# A fitted model's guesses for known or invented materials

Calculations on GeSb₄Te₄ (P3̄m1) with ML-r2SCAN+D4 yield a formation energy of -0.06 eV/atom.

Calculations on Sc₃BeAl₃Ru₃Pt₂ (Imma) with ML-r2SCAN meta-GGA yield a formation energy of -0.88 eV/atom.

With ML-r2SCAN+rVV10, we obtain for Ti₂UO₇ (P2₁/m) a formation energy of -3.30 eV/atom.

Calculations on NbRu₃ (P3̄m1) with ML-DFT (PBEsol) yield a formation energy of -0.08 eV/atom.